1. Hf3In3Ag9Ge2O19 (space group C2/m): ML-r²SCAN bulk modulus K 127 GPa
2. Sb (space group R-3m), isolated Zr solute atom: ML-r2SCAN+rVV10 solution energy referenced to the solute's elemental chemical potential 0.3 eV
3. Cs2ZrTe3 (space group Cmcm): ML-r2SCAN and r2SCAN+rVV10 εs 11
4. KNaBe2ZnO4 (space group Cm): ML-r²SCAN (remark: without LO-TO splitting) ω_max(Γ) 931 1/cm
5. Tm2Au2Ag (space group P42/mnm): ML-r²SCAN electron-phonon resistivity at 300 K 32 uOhm cm
6. RhPd2Ag (space group P4/mmm): ML-r²SCAN estimated E_gap 0.0 eV
7. Er5Si3 in contact with CdS (0001): ML-r2SCAN with HSE06 band edges (remark: this method failed a lab check; 4f levels left out) n-SBH -0.4 eV
8. Ru2CTe (space group P63/mmc), (0001) surface: an ML model of the study of adsorption in HSE06 (starting from r2SCAN's structures) ΔE_H* (HSE06) -0.5 eV
9. AuInSiTe4 (space group C2): ML-HSEsol estimated E_gap 1.2 eV
10. GaP (space group F-43m), Fe on Ga's site: ML-HSE (remark: further charges may be stable) (0/-) defect level above the top of the valence band 0.7 eV
11. HgZnSe2 (space group R3m), V_Zn migration, ion charge: 2, path: the easiest: ML-HSE06 on a learned potential's paths migration energy 1.1 eV
12. Y0.7Hf0.3O1.65/1L WSe2 interface: ML-r2SCAN with hybrid band edges (remark: a learned potential made the glass; this method failed a lab check) electron barrier height 2.6 eV